Machine-learning estimates for real and hypothetical materials:

Fm-3m Pd(110) contact on P63mc PbI2(0001) [4H polytype] | ML-r2SCAN+rVV10 with HSE06 band edges (remark: this method failed a lab check) | Φ_Bn: 0.26 eV